Within ML-r2SCAN with HSE06 band edges, a vacancy on the As sublattice in CuAsS (P2<sub>1</sub>/c, No. 14) (at the chemical potential limit most favorable to the defect) (remark: further charges may be stable) is found to have a formation energy with Fermi level in mid gap of 1.52 eV. amorphous Co65Zr35 oxynitride with 45% N was studied in ML-DFT-r2SCAN (remark: a learned potential made the glass), where its static dielectric constant equals 21.7. Fm-3m lithium antimonide (100) with a Fd-3m LiZn(110) overlayer, lattice match 2 was studied in ML-r2SCAN+rVV10 with HSE06 band edges (remark: this method failed a lab check), where its electron barrier equals 0.68 eV. Within ML-r2SCAN with hybrid band edges, monolayer molybdenum disulfide covered by amorphous Sn<sub>0.8</sub>P<sub>0.2</sub>O<sub>1.8</sub>N<sub>0.2</sub> (remark: a learned potential made the glass; this method failed a lab check) is found to have an electron barrier of -0.46 eV. Within ML-DFT-r2SCAN, neodymium(III) iodate (Nd(IO<sub>3</sub>)<sub>3</sub>) (P2<sub>1</sub>/c, No. 14) is found to have a hole mass of 5.9 m_e. a gallium arsenide/AlAs<sub>1−x</sub>Sb<sub>x</sub> (x = 0.1875) heterostructure, pseudomorphic on GaAs(110) was studied in ML-HSE06+SOC (remark: this method failed a lab check), where its electron barrier from the first layer into the second equals -0.05 eV. Within ML-r2SCAN with hybrid band edges, amorphous Nb0.7Si0.3Te1.43N0.61 on monolayer MoTe2 (remark: a learned potential made the glass; this method failed a lab check) is found to have an electron barrier of 0.63 eV. Within ML-r2SCAN+rVV10, BL Na<sub>3</sub>TeO<sub>3</sub>(OH) (remark: this method failed a lab check) is found to have a work of separation of 0.332 J/m². Within ML-DFT-r2SCAN, the SrAu<sub>3</sub>Bi<sub>3</sub>(20-21) surface (P6<sub>3</sub>/m, No. 176) is found to have a work function of 3.97 eV. Within an ML model of the study of adsorption in HSE06+D4 (starting from r2SCAN's structures), the cubic diterbium trioxide(111) surface is found to have an adsorption energy of OH by HSE06+D4 of 0.91 eV. Within ML-DFT-r2SCAN, the (110) surface of SrNp(PO4)2 (Cmce) is found to have an adsorption energy of H2O by r2SCAN of -1.11 eV. Within ML-r2SCAN+rVV10 with HSE06 band edges, a Pnma gadolinium orthogallate (100)/F-43m ScAuSn(110) stack (remark: 4f levels left out) is found to have a valence offset (film less substrate) of -4.16 eV. Within ML-DFT-HSE06, Si replacing vanadium in palmierite-type strontium orthovanadate (remark: further charges may be stable) is found to have a transition level above valence band (0/-1) of 1.08 eV. In8SnBi2 (Immm) was studied in ML-DFT-r2SCAN, where its resistivity at 300 K equals 38.7 μΩ cm. LiLaTiGeO<sub>6</sub> (P1, No. 1) was studied in ML-DFT-r2SCAN, where its electronic permittivity equals 4.68. monolayer MoTe2 on CoSi2(111) was studied in ML-r2SCAN+rVV10, where its unrelaxed work of separation equals 0.42 J/m².